Learned estimates of DFT results (not simulated directly):

Within ML-r2SCAN+rVV10, orthorhombic PbZrF₄ (space group Pnma, #62) is found to have an energy difference between the first and second conduction bands of 0.10 eV.
Within ML-DFT (r2SCAN), GdAlTeO6 (space group C2) is found to have an energy difference between the first and second conduction bands of 2.33 eV.
Rb3Lu3CeS8 (space group R-3m) was studied in ML-r2SCAN+rVV10, where its energy difference between the first and second conduction bands equals 0.05 eV.
Within ML-r2SCAN+rVV10, cubic K₆BaBr₈ (space group Fm3̄m, #225) is found to have an energy difference between the first and second conduction bands of 0.74 eV.
tetragonal Ba₄Hf₃S₁₀ (space group I4/mmm, #139) was studied in ML-r2SCAN+rVV10, where its energy difference between the first and second conduction bands equals 0.00 eV.
orthorhombic RbKZn₂P₂ (space group C222₁, #20) was studied in ML-r2SCAN+rVV10, where its energy difference between the first and second conduction bands equals 0.41 eV.
Within ML-DFT (r2SCAN), orthorhombic Cu₂GeSiS₄ (space group Pmn2₁, #31) is found to have an energy difference between the first and second conduction bands of 0.05 eV.
monoclinic CsC₆O₃NH₄ (space group P2₁/c, #14) was studied in ML-DFT (r2SCAN), where its energy difference between the first and second conduction bands equals 0.00 eV.
Within ML-r2SCAN+rVV10, CaAl2Po2S6O2 (space group P21/m) is found to have an energy difference between the first and second conduction bands of 0.09 eV.
Within ML-r2SCAN+rVV10, SrTaNbS6 (space group P3) is found to have an energy difference between the first and second conduction bands of 0.10 eV.
rhombohedral TmPO₄ (space group R3̄m, #166) was studied in ML-DFT (r2SCAN), where its energy difference between the first and second conduction bands equals 0.36 eV.
Within ML-r2SCAN+rVV10, monoclinic Cd(O₂)Cl₂ (space group C2/m, #12) is found to have an energy difference between the first and second conduction bands of 0.49 eV.
tetragonal Fr₂RbSnOF₅ (space group I4mm, #107) was studied in ML-DFT (r2SCAN), where its energy difference between the first and second conduction bands equals 2.99 eV.
Within ML-r2SCAN+rVV10, C6H2O2Sn2Cl2 (space group P-1) is found to have an energy difference between the first and second conduction bands of 0.16 eV.
triclinic TlTaH₂Cl₈ (space group P1̄, #2) was studied in ML-r2SCAN+rVV10, where its energy difference between the first and second conduction bands equals 0.21 eV.
triclinic ZnH₂₆C₄N₁₇O₁₀ (space group P1̄, #2) was studied in ML-r2SCAN+rVV10, where its energy difference between the first and second conduction bands equals 0.29 eV.
Within ML-DFT (r2SCAN), monoclinic ZrNbO₄F (space group C2/m, #12) is found to have an energy difference between the first and second conduction bands of 0.24 eV.
orthorhombic CsB₃O₅ (space group P2₁2₁2₁, #19) was studied in ML-DFT (r2SCAN), where its energy difference between the first and second conduction bands equals 0.66 eV.
C6H14Ge3Ga2O6 (space group P21212) was studied in ML-r2SCAN+rVV10, where its energy difference between the first and second conduction bands equals 0.27 eV.
orthorhombic NbH₁₀C₆Br₃Cl₅ (space group Imm2, #44) was studied in ML-r2SCAN+rVV10, where its energy difference between the first and second conduction bands equals 0.13 eV.
monoclinic La₃AsO₃ (space group C2/m, #12) was studied in ML-DFT (r2SCAN), where its energy difference between the first and second conduction bands equals 0.08 eV.
orthorhombic C₆H₈La₂O₂Sn (space group Pmm2, #25) was studied in ML-r2SCAN+rVV10, where its energy difference between the first and second conduction bands equals 0.25 eV.
tetragonal Zn₃Sr₅Hf₈O₂₄ (space group P4/mmm, #123) was studied in ML-DFT (r2SCAN), where its energy difference between the first and second conduction bands equals 0.26 eV.
Ti2Ir2AlSb (space group I-42d) was studied in ML-DFT (r2SCAN), where its energy difference between the first and second conduction bands equals 0.03 eV.
Within ML-DFT (r2SCAN), monoclinic Na₃Li₃B₂N₄ (space group P2₁/c, #14) is found to have an energy difference between the first and second conduction bands of 0.75 eV.
Within ML-r2SCAN+rVV10, orthorhombic K₂TlI₃ (space group Immm, #71) is found to have an energy difference between the first and second conduction bands of 0.54 eV.
Within ML-DFT (r2SCAN), Na4Sr2TiP4 (space group Cc) is found to have an energy difference between the first and second conduction bands of 0.07 eV.
InH3 (space group Cmcm) was studied in ML-DFT (r2SCAN), where its energy difference between the first and second conduction bands equals 0.92 eV.
Sb6O13 (space group P21/m) was studied in ML-DFT (r2SCAN), where its energy difference between the first and second conduction bands equals 0.32 eV.
LuMoN3 (space group Cmcm) was studied in ML-DFT (r2SCAN), where its energy difference between the first and second conduction bands equals 0.75 eV.
monoclinic Ni₇H₇CdNO₆ (space group C2/c, #15) was studied in ML-r2SCAN+rVV10, where its energy difference between the first and second conduction bands equals 0.07 eV.
Within ML-r2SCAN+rVV10, orthorhombic CsRbNaSb (space group Imm2, #44) is found to have an energy difference between the first and second conduction bands of 1.21 eV.